Surrogate-model predictions

| formula | space group | system | theory | remark | result |
|---|---|---|---|---|---|
| sapphire (aluminum oxide) | - | Li replacing Al next to B replacing Al | ML-HSE06 hybrid DFT | - | complex binding energy for B_Al• + Li_Al• → (B_Al-Li_Al)•• (> 0 is attractive) 0.76 eV |
| o-hafnia | Pca2_1 | Ta replacing Hf next to Be replacing Hf | ML-HSE06 hybrid DFT | - | complex binding energy for Be_Hf• + Ta_Hf• → (Be_Hf-Ta_Hf)•• (> 0 is attractive) 0.32 eV |
| orthorhombic yttrium fluoride (YF3) | Pnma | Zr diffusing interstitially, orthorhombic, charge state +4 | estimated r2SCAN meta-GGA | - | migration barrier 2.24 eV |
| cubic yttria (Y2O3) | Ia-3 | Ni diffusing interstitially, bixbyite, charge state +1 | estimated HSE06 hybrid DFT | - | migration barrier 0.97 eV |
| zircon-type ZrSiO4 | - | interstitial C atom next to the Si vacancy | estimated HSE06 hybrid DFT | shallow levels aren't counted | charge-state transition level (-/2-) referenced to the VBM 3.51 eV |
| gallium antimonide (GaSb) | - | Zr diffusing interstitially, charge state +4 | ML-estimated r2SCAN meta-GGA | - | migration barrier 1.74 eV |
| β-silicon nitride | - | interstitial Cr atom next to Br replacing N | ML-estimated HSE06 hybrid DFT | - | complex binding energy for neutral defects (> 0 is attractive) 1.07 eV |
| germanium (Ge) | - | interstitial Ge next to Au at a substitutional site | ML-estimated HSE06 hybrid DFT | - | complex binding energy for Au_Ge′ + Ge_i× → (Au_Ge-Ge_i)′ (> 0 is attractive) 1.99 eV |
| zinc telluride (ZnTe) | - | V_Zn-mediated Ti_Zn diffusion, charge state 0 | estimated r2SCAN meta-GGA | - | migration barrier 1.4 eV |
| silicon (Si) | - | interstitial Mn atom next to C at a substitutional site | ML-estimated HSE06 hybrid DFT | shallow levels aren't counted | charge-state transition level (+/0) referenced to the VBM 0.84 eV |
| gallium nitride (GaN) | - | S replacing N next to Cl replacing N | ML-HSE06 hybrid DFT | - | complex binding energy for Fermi energy at mid-gap (> 0 is attractive) -0.86 eV |
| bromellite (beryllium oxide) | - | Zr replacing Be next to Sc replacing Be | surrogate HSE06 hybrid DFT | - | complex binding energy for Fermi energy at the conduction band edge (> 0 is attractive) 1.35 eV |